ML-HSE06 + SOC predicts that the InxGa1−xAs (x = 0.5)/InxAl1−xAs (x = 0.5625) heterojunction, coherently strained to (001)-oriented In0.5Al0.5As (remark: this method failed a lab check) has an electron barrier from the first layer into the second of 0.4 eV.
ML-HSE06 + SOC gives the AlxGa1−xSb (x = 0.375)/InP1−xSbx (x = 0.375) heterojunction, coherently strained to (001)-oriented In0.25Al0.75As (remark: this method failed a lab check) an electron barrier from the first layer into the second of -0.5 eV.
ML-HSE06 + SOC predicts that the HgxMg1−xTe (x = 0.3125)/CdxMg1−xTe (x = 0.6875) heterojunction, coherently strained to (001)-oriented CdTe (remark: this method failed a lab check) has an electron barrier from the first layer into the second of 0.2 eV.
ML-HSE06 + SOC predicts that GaP0.3125Sb0.6875/Si0.78125Ge0.21875 on Si0.25Ge0.75(001) (remark: this method failed a lab check) has an electron barrier from the first layer into the second of -0.6 eV.
ML-HSE06 + SOC gives In0.5625Ga0.4375As0.75Sb0.25/GaAs0.875Sb0.125 on GaAs(001) (remark: this method failed a lab check) an electron barrier from the first layer into the second of 0.3 eV.
ML-HSE06 + SOC predicts that the InxGa1−xP (x = 0.3125)/Ge heterojunction, coherently strained to (001)-oriented In0.375Al0.625As (remark: this method failed a lab check) has an electron barrier from the first layer into the second of -0.4 eV.
ML-HSE06 + SOC gives the InAs1−xSbx (x = 0.0625)/InxGa1−xSb (x = 0.0625) heterojunction, coherently strained to (001)-oriented GaSb (remark: this method failed a lab check) an electron barrier from the first layer into the second of 0.8 eV.
ML-HSE06 + SOC gives the In0.375Al0.625P0.9375Sb0.0625/MgS heterojunction, coherently strained to (110)-oriented GaAs (remark: this method failed a lab check) an electron barrier from the first layer into the second of 0.4 eV.
ML-HSE06 + SOC gives the InxGa1−xAs (x = 0.8125)/GaP1−xSbx (x = 0.375) heterojunction, coherently strained to (110)-oriented GaAs (remark: this method failed a lab check) an electron barrier from the first layer into the second of 0.8 eV.
ML-HSE06 + SOC gives the AlAs/Zn0.8125Cd0.1875S0.5625Se0.4375 heterojunction, coherently strained to (001)-oriented In0.625Ga0.375P (remark: this method failed a lab check) an electron barrier from the first layer into the second of -0.3 eV.
ML-HSE06 + SOC predicts that the In0.125Ga0.875As0.9375P0.0625/GaAs heterojunction, coherently strained to (110)-oriented GaAs (remark: this method failed a lab check) has an electron barrier from the first layer into the second of 0.1 eV.
ML-HSE06 + SOC gives Zn0.4375Cd0.5625S/GaAs0.25P0.75 on ZnSe(001) (remark: this method failed a lab check) an electron barrier from the first layer into the second of 0.5 eV.